Estimates, from a fitted model

For each compound: ML-estimated static dielectric constant; ML-estimated highest phonon frequency [cm⁻¹]
NdTbO<sub>3</sub> 23 589
chromium(VI) fluoride 4.6 854
Ge<sub>0.2</sub>SbP<sub>0.8</sub>S<sub>4</sub> 25 563
PtIn<sub>2</sub>Se<sub>4</sub> 15 242
Li3Sm3Al8C9 28 752
BaCdI<sub>3</sub>Br 9 159
Fe<sub>4</sub>W<sub>3</sub>P<sub>2</sub>S<sub>3</sub>O<sub>24</sub> 9 1261
Nd0.66Y0.34MnO3 19 649
Nd2Fe2Te5 (Cmc21) 25 210
SrLiVCl4 7.0 374
Ba<sub>5</sub>Nb<sub>4</sub>S<sub>15</sub> 42 419
Ba<sub>2</sub>Ce<sub>0.018</sub>Dy<sub>0.9</sub>Yb<sub>0.1</sub>NbO<sub>6.04</sub> 42 813
SrIrF<sub>6</sub> (P-1) 6.8 635
Li<sub>2</sub>Se<sub>0.2</sub>S<sub>0.8</sub>O<sub>4</sub> 5.6 1245
Sr<sub>3</sub>Co<sub>0.86</sub>In<sub>1.14</sub>O<sub>6</sub> (R-3c) 12 588
NbAgSe3 31 262
CsZr<sub>0.3</sub>W<sub>1.7</sub>O<sub>6</sub> 26 1006
Co(TcO<sub>4</sub>)<sub>2</sub> 6.6 978
LaCeO<sub>3</sub> 25 485
Hf3MoO8 23 791
Ba<sub>3</sub>Nb<sub>6</sub>Fe<sub>2</sub>Bi<sub>6</sub>O<sub>30</sub> 78 840
PbSn<sub>0.69</sub>Ti<sub>0.31</sub>O<sub>3</sub> 370 752
Cs<sub>0.4</sub>K<sub>0.6</sub>F 6.9 203
Mg0.6Zn0.4F2 6.3 555
Ca<sub>4</sub>YB<sub>2.25</sub>Ga<sub>0.75</sub>O<sub>10</sub> 11 1260
lead metatantalate 80 906
Ba<sub>2</sub>NdTaO<sub>6</sub> 39 797
O<sub>6</sub>Sb<sub>2</sub>Se 12 832
Ti0.1Te0.15Zr0.25Hf0.25Sn0.25O2 32 828
BaNi<sub>3</sub>Zr<sub>4</sub>O<sub>12</sub> 25 763
ZrMnO<sub>3</sub> 20 665
ScPt<sub>0.15</sub>SbNi<sub>0.85</sub> 21 253